ML-r²SCAN gives W₂Mg₃Cu₄ [C2/m] an interband ε2 (1.5 eV) of 25.9.
ML-r²SCAN gives MnPt2Rh [P4/mmm] an interband ε2 (1.5 eV) of 32.6.
ML-r²SCAN predicts that ZnRhZrMg [F4̄3m] has an interband ε2 (1.5 eV) of 12.8.
ML-r²SCAN predicts that Pd5ZnPt2 [P2/m] has an interband ε2 (1.5 eV) of 28.2.